Machine-learning estimates, not calculations

Within ML-r2SCAN+rVV10, Li2S (111) with a Pd7Se4 (010) overlayer (remark: this method failed a lab check: work of separation) is found to have an ideal work of separation of 0.89 J m⁻². BaCu2S2 (100) with a NiSb2 (010) overlayer was studied in ML-r2SCAN+rVV10 (remark: this method failed a lab check: work of separation), where its ideal work of separation equals 1.39 J m⁻². Within ML-r2SCAN+rVV10, V3S (100) with a MoP (10-10) overlayer is found to have an ideal work of separation of 3.6 J m⁻². Within ML-r2SCAN+rVV10, TaO2 (101) with an YB6 (111) overlayer is found to have an ideal work of separation of 2.27 J m⁻². ScPO4 (110) with a tetragonal MoO2 (100) overlayer was studied in ML-r2SCAN+rVV10 (remark: this method failed a lab check: work of separation), where its ideal work of separation equals 2.1 J m⁻². RbIO3 (11-20) with a Ru7B3 (11-20) overlayer was studied in ML-r2SCAN+rVV10 (remark: this method failed a lab check: work of separation), where its ideal work of separation equals 1.81 J m⁻². Within ML-r2SCAN+rVV10, Bi2OS2 (001) with an Ir3Si (101) overlayer (remark: this method failed a lab check: work of separation) is found to have an ideal work of separation of 1.63 J m⁻². BaF2 (111) with a FeSn (10-10) overlayer was studied in ML-r2SCAN+rVV10 (remark: this method failed a lab check: work of separation), where its ideal work of separation equals 0.29 J m⁻². Within ML-r2SCAN+rVV10, Y5Si3 (0001) with a MgB2 (10-11) overlayer is found to have an ideal work of separation of 2.69 J m⁻². Within ML-r2SCAN+rVV10, TiW (110) [bcc (110)] with a TmIn3 (110) overlayer is found to have an ideal work of separation of 2.96 J m⁻². PdSi (101) with a TaAs2 (10-1) overlayer was studied in ML-r2SCAN+rVV10, where its ideal work of separation equals 1.65 J m⁻². Within ML-r2SCAN+rVV10, B6As (10-11) with a FeRh (110) overlayer (remark: this method failed a lab check: work of separation) is found to have an ideal work of separation of 3.99 J m⁻². Pm-3m ThTe(110) on P-3m1 MgCl2(0001) was studied in ML-r2SCAN+rVV10 (remark: this method failed a lab check: work of separation), where its ideal work of separation equals 0.32 J m⁻². Within ML-r2SCAN+rVV10, ZrTe3 (10-1) with a HoS (100) overlayer is found to have an ideal work of separation of 1.07 J m⁻². Within ML-r2SCAN+rVV10, rhombohedral BaTiO3 (11-20) with a SrHg (111) overlayer (remark: this method failed a lab check: work of separation) is found to have an ideal work of separation of 1.06 J m⁻². Within ML-r2SCAN+rVV10, HfRu (110) with a NbAu2 (11-20) overlayer is found to have an ideal work of separation of 4.44 J m⁻². Within ML-r2SCAN+rVV10, Pa-3 PdAs2(110) on R-3m CuAlO2(01-12) (remark: this method failed a lab check: work of separation) is found to have an ideal work of separation of 0.79 J m⁻². LaZn5 (0001) with a RuO2 (101) overlayer was studied in ML-r2SCAN+rVV10, where its ideal work of separation equals 2.78 J m⁻². Within ML-r2SCAN+rVV10, Ga(010) on CaSnO3(001) (orthorhombic perovskite structure) (remark: this method failed a lab check: a work of adhesion's change between two substrates) is found to have an ideal work of separation of 1.52 J m⁻². Within ML-r2SCAN+rVV10, P-3m1 Hf2N2S(0001) on Fm-3m KF(100) is found to have an ideal work of separation of 0.51 J m⁻². BaAgSb (10-10) with a BeSe (110) overlayer was studied in ML-r2SCAN+rVV10, where its ideal work of separation equals 0.52 J m⁻². P63/mmc Ru(10-11) on P6/mmm SrPd5(0001) was studied in ML-r2SCAN+rVV10, where its ideal work of separation equals 4.34 J m⁻². Within ML-r2SCAN+rVV10, Pm-3m ZrRu(100) on Pnma SrZrO3(010) (remark: this method failed a lab check: work of separation) is found to have an ideal work of separation of 1.95 J m⁻². Within ML-r2SCAN+rVV10, ZrB2 (0001) with a TmIn3 (100) overlayer is found to have an ideal work of separation of 3.54 J m⁻². Within ML-r2SCAN+rVV10, Ag2GeO3 (001) with a NaF (100) overlayer is found to have an ideal work of separation of 0.49 J m⁻². Within ML-r2SCAN+rVV10, ZnSe (111)A with a RuB2 (100) overlayer (remark: this method failed a lab check: work of separation) is found to have an ideal work of separation of 1.18 J m⁻². TaAs (101) with a Th (111) overlayer was studied in ML-r2SCAN+rVV10, where its ideal work of separation equals 3.03 J m⁻². Within ML-r2SCAN+rVV10, P63/mcm Zr5Si3(0001) on I4/mmm Na2HgO2(110) (remark: this method failed a lab check: work of separation) is found to have an ideal work of separation of 3.16 J m⁻². Fm-3m VN(100) on I-42d AgAlTe2(101) was studied in ML-r2SCAN+rVV10 (remark: this method failed a lab check: work of separation), where its ideal work of separation equals 0.58 J m⁻². Im-3m Mo(110) on I4/mmm In(101) was studied in ML-r2SCAN+rVV10, where its ideal work of separation equals 3.03 J m⁻². Within ML-r2SCAN+rVV10, Si (111) with a Ti2O (0001) overlayer (remark: this method failed a lab check: work of separation) is found to have an ideal work of separation of 3.78 J m⁻². Within ML-r2SCAN+rVV10, K (110) with an AlB2 (0001) overlayer is found to have an ideal work of separation of 1.32 J m⁻².